Predictions of a model fitted to DFT for real and hypothetical materials

We ran ML-DFT (r2SCAN) on monoclinic Lu8P3O4 (space group C2/m) and found that its mean interband ε2 from 800 to 2500 nm is 22.
We ran ML-DFT (r2SCAN) on Ca2MgBa4Al3 (space group P-4m2) and found that its mean interband ε2 from 800 to 2500 nm is 27.
We ran ML-DFT (r2SCAN) on monoclinic WTa4Cu (space group C2/m) and found that its mean interband ε2 from 800 to 2500 nm is 50.
When tetragonal AlRu4Rh5 (space group P4/mmm) is calculated with ML-DFT (r2SCAN), the mean interband ε2 from 800 to 2500 nm is 87.
When hexagonal InTiHf2B4 (space group P-6m2) is calculated with ML-DFT (r2SCAN), the mean interband ε2 from 800 to 2500 nm is 27.
When monoclinic Rh5PdIrNi (space group Pm) is calculated with ML-DFT (r2SCAN), the mean interband ε2 from 800 to 2500 nm is 99.
We ran ML-DFT (r2SCAN) on orthorhombic Ca3CuZr (space group Cmcm) and found that its mean interband ε2 from 800 to 2500 nm is 36.
When LaZrNi (space group Cmcm) is calculated with ML-DFT (r2SCAN), the mean interband ε2 from 800 to 2500 nm is 41.
We ran ML-DFT (r2SCAN) on trigonal Cu2Ba4B3 (space group P3m1) and found that its mean interband ε2 from 800 to 2500 nm is 22.
We ran ML-DFT (r2SCAN) on tetragonal SrZn3Ca12 (space group P4/mmm) and found that its mean interband ε2 from 800 to 2500 nm is 26.
When Sr2PtIrN2 (space group Pmmm) is calculated with ML-DFT (r2SCAN), the mean interband ε2 from 800 to 2500 nm is 10.
When monoclinic Al2ZnNi4 (space group P21/m) is calculated with ML-DFT (r2SCAN), the mean interband ε2 from 800 to 2500 nm is 36.